Neural-network predictions for materials that may not exist (not first-principles results).

- PdSe(001) with a LiAlSi(100) overlayer: ML-r²SCAN+rVV10 with HSE06 band edges valence offset (film less substrate) 0.66 eV
- Ta$_{2}$ZnCa$_{3}$O$_{9}$ [No. 164]: ML-TASK estimated band gap 4.47 eV
- Mg$_{3}$Sb$_{2}$(10$\bar{1}$1) with a Sr$_{3}$P$_{2}$O$_{8}$(01$\bar{1}$2) overlayer: ML-r²SCAN+rVV10 with HSE06 band edges valence offset (film less substrate) -4.68 eV
- AgTeSe$_{3}$ [No. 12]: ML-DFT-r2SCAN bulk modulus 22.9 GPa